Machine-learning estimates, not calculations

P21/m Nb2Se3(10-1) on Pnma NiGe(001) by estimated r²SCAN+rVV10 => interfacial work of separation 0.92 J m-2
R-3m KHoS2(10-14) on Cmc21 K2S3(110) by estimated r²SCAN+rVV10 => interfacial work of separation 0.39 J m-2
I4/mcm Ta₂B (001)/Fm3̄m Pd (111) interface by estimated r²SCAN+rVV10 => interfacial work of separation 5.35 J m-2
Pm3̄n V₃Si (111)/Cmce Ga (001) interface by estimated r²SCAN+rVV10 => interfacial work of separation 3.6 J m-2